Estimated by a model fitted to DFT

3C-SiC (space group F-43m), Al on Si's site next to interstitial Co by surrogate hybrid DFT (HSE06) (remark: shallow levels aren't counted) -> transition level above valence band (+1/0) 1.3 eV
sapphire (aluminum(III) oxide), Se(O)–Hf(Al) by estimated hybrid DFT (HSE06) -> binding energy (positive if they attract) (Hf_Al(+1) + Se_O(+3) → Hf_Al–Se_O(+4)) -0.95 eV